Estimates, from a fitted model

# ML-estimated volume per atom V₀ [Å³]; ML-estimated linear thermal expansion coefficient [10⁻⁶ K⁻¹]; ML-estimated Debye temperature [K]; ML-estimated ΔH_f [eV/atom]
Si$_{5.95}$Ti$_{0.05}$H$_{6}$O$_{5}$N$_{2}$ 12.74 14.9 410 -1.49
Tb4AlSbSe9 24.6 12.1 229 -1.60
NbH5C2SBr5 19.17 27.8 160 -0.47
NaMnI4O12 14.78 24.1 256 -0.74
Ba6Co3O5 24.6 16.0 200 -1.91
Ca$_{0.62}$Mg$_{0.38}$Ho$_{2}$O$_{4}$ 13.27 10.7 426 -3.70
Cl$_{5}$LiYb$_{2}$ 22.8 25.5 236 -2.51
CoH4C5N2O4 10.96 20.1 324 -0.53
Gd0.34Y0.66VO4 13.53 4.7 433 -3.18
K3Nb3Bi2S12 25.6 20.6 208 -0.96
Ag$_{3}$KO$_{3}$Rb$_{2}$ 23.1 25.5 180 -0.88
Li$_{0.95}$O$_{0.05}$Sr$_{4}$B$_{3}$N$_{6}$ 14.73 13.1 403 -1.24
F$_{2}$Gd$_{2}$Na$_{2}$O$_{12}$Si$_{4}$Zn 12.50 9.7 454 -3.20
MgOTe$_{4}$Zn$_{4}$ 24.9 8.8 227 -0.86
F$_{6}$Rb$_{3}$V 18.41 22.6 254 -3.16
Cl$_{7}$NbRb$_{2}$ 28.6 39.1 156 -1.86